Approximate values from a learned model for known or invented materials.

We ran ML-hybrid DFT (HSE06) on Rb2BaNpS4 (P2/m) and found that its reflectance below the gap is 0.12.

When RaZnOSe (P63mc) is calculated with ML-hybrid DFT (HSE06), the reflectance below the gap is 0.14.

When AgH6C4BrN8 (P-1) is calculated with ML-hybrid DFT (HSE06), the reflectance below the gap is 0.07.

When Cr4CoCuP2O8 (C222) is calculated with ML-DFT (r2SCAN), the reflectance below the gap is 0.18.